Estimates from a network trained on simulations (not calculations).

[ML-r²SCAN+rVV10] barium iodide(310) surface in Pbca: surface energy per unit area = 0.29 J/m²
[ML-r²SCAN] PtGeS2 in C2/c, (110) surface: surface energy per unit area = 0.27 J/m²
[ML-r²SCAN] YScSi12O24 in P-43m, (100) surface: surface energy per unit area = 1.05 J/m²
[ML-r²SCAN+U] Ba3RaSrO8 in Cmmm, (131) surface: surface energy per unit area = 0.55 J/m²